Estimates, from a fitted model

ML-estimated linear expansion coefficient [10⁻⁶/K]
CIr = 6.2
Ti0.4Ho0.6 = 11
Zr2Al0.7Sn0.3C = 8
Cs3LiW2O8 = 28
Ce0.9Eu0.1O1.925 = 11
Ni2Sb2O7 = 8
RhAsSe = 8
Pr4Ba0.15Cu2.85O9.78 = 12
NdS13 = 21
Ge2Li4Mg3Mo3O18 = 14
LaHo3Ru3S12 = 11
Si2.85Ge0.15V = 10
Pt0.44Ir0.56 = 7.1
B2Ru0.0393C0.2227O0.658 = 5.9
GeSnO4 = 4.7
Cd0.01TePb0.99 = 20